Estimates, from a fitted model

For each compound: ML-estimated average atomic volume [Å³]; ML-estimated ΔH_f [eV/atom]; ML-estimated bulk modulus [gigapascals]; ML-estimated Debye temperature [K]
Lu4CrAl12: 17.98 -0.39 96 411
In2TeF2O13: 15.64 -0.84 27.2 259
K3GdGa5.6Al0.4H24: 13.92 -0.19 14.3 258
CsBeS4As: 25.9 -0.84 20.1 212
H8B6SeCl2O2: 12.45 -0.63 13.0 256
Ag2Mo3S3O16: 13.62 -1.46 40.6 288
Bi0.95I0.05Cl3: 27.8 -0.94 17.4 147
Tl6SeS12 (R-3, #148): 26.1 -0.20 22.7 152